Estimates from a network trained on simulations for known or invented materials (not simulated directly).

Within ML-DFT-r2SCAN, a neutral missing chromium atom in Cr2O2(O2) (space group C2/m, No. 12) (chromium chemical potential at its upper limit) is found to have a formation energy of 8.43 eV.
the crystalline Hf3N/a-HfO2 interface, with 2 O/nm² at the interface was studied in ML-DFT-r2SCAN (remark: a learned potential made the glass), where its unrelaxed work of separation equals 4.08 J/m².